Task: estimate the ML-DFT (r2SCAN) result for the Ga–Ge antisite pair in Ga3Ge [Fm-3m] (charge: 0).
Answer: energy cost of swapping two nearby atoms 0.04 eV

Q: What does ML-DFT (r2SCAN) give for a-P56Ba25B19 (remark: a learned potential made the glass)?
A: The ΔEf is -0.75 eV/atom.